Within ML-DD-r2SCANH with spin-orbit coupling, FrGdO2 in P63/mmc is found to have an estimated band gap of 4.87 eV.